compound, symmetry, functional, 633 nm reflectance [%]
AlZn4P10, R3m, ML-DFT (r2SCAN), 29.3
V2TaGe, P4/mmm, ML-DFT (r2SCAN), 56.9
Co3CrFe2, P4/mmm, ML-DFT (r2SCAN), 56.2
Y3Cr7Zn4, C2/m, ML-DFT (r2SCAN), 54.4
Cu5In6Ta, Cmmm, ML-DFT (r2SCAN), 67.3
Ca7Ge3P2, Cmmm, ML-DFT (r2SCAN), 36.9
Sn5Pd5Nb2, C2/m, ML-DFT (r2SCAN), 54.4
Sc3Al4, Immm, ML-DFT (r2SCAN), 53.5
In2Y3Ge2, C2/m, ML-DFT (r2SCAN), 49.4
ZnTc2Zr3, P-3m1, ML-DFT (r2SCAN), 54.4
O4Ir2GeSi, P-6m2, ML-DFT (r2SCAN), 44.6
TbNiBC, P4/nmm, ML-DFT (r2SCAN), 50.1